Machine-learning estimates, not calculations

We ran estimated r2SCAN+rVV10 on Ti$_{2}$GaC(0001) [P6$_{3}$/mmc] on YH$_{2}$(111) [Fm-3m] and found that its ideal work of separation (W$_{sep}$) is 2.33 J m-2.
When I4/m Nb5Te4(110) on I4/mmm Y2BiO2(101) is calculated with estimated r2SCAN+rVV10, the ideal work of separation (W$_{sep}$) is 0.78 J m-2.
We ran estimated r2SCAN+rVV10 on Pm-3m TiIr3(110) on P6/mmm ZrB2(10-11) and found that its ideal work of separation (W$_{sep}$) is 4.78 J m-2.
When NdCd(110) [Pm-3m] on LaPt$_{2}$(110) [Fd-3m] is calculated with estimated r2SCAN+rVV10, the ideal work of separation (W$_{sep}$) is 2.8 J m-2.
When P6/mmm SrPd5(0001) on P63/mmc Mg(10-10) is calculated with estimated r2SCAN+rVV10, the ideal work of separation (W$_{sep}$) is 3.86 J m-2.
We ran estimated r2SCAN+rVV10 on TmIn$_{3}$(100) [Pm-3m] on Y$_{2}$C(0001) [R-3m] and found that its ideal work of separation (W$_{sep}$) is 2.46 J m-2.
We ran estimated r2SCAN+rVV10 on Sr$_{2}$NBr(10-14) [R-3m] on CsPbBr$_{3}$(010) [Pnma] and found that its ideal work of separation (W$_{sep}$) is 0.86 J m-2.
When TiN(100) [Fm-3m] on ScPt$_{3}$(110) [Pm-3m] is calculated with estimated r2SCAN+rVV10, the ideal work of separation (W$_{sep}$) is 2.56 J m-2.
When SrNb$_{4}$O$_{6}$(001) [P4/mmm] on ThNi$_{2}$(0001) [P6/mmm] is calculated with estimated r2SCAN+rVV10, the ideal work of separation (W$_{sep}$) is 1.68 J m-2.
We ran estimated r2SCAN+rVV10 on Cu$_{3}$Ge(100) [Pmmn] on LaAlO$_{3}$(0001) [R-3c] (remark: this method failed a lab check: work of separation) and found that its ideal work of separation (W$_{sep}$) is 0.83 J m-2.
When YN(100) [Fm-3m] on ZrO$_{2}$(001) [P4$_{2}$/nmc] is calculated with estimated r2SCAN+rVV10, the ideal work of separation (W$_{sep}$) is 1.68 J m-2.
We ran estimated r2SCAN+rVV10 on Pbcn Mo2C(101) on P-62m CaAgP(10-10) (remark: this method failed a lab check: work of separation) and found that its ideal work of separation (W$_{sep}$) is 2.93 J m-2.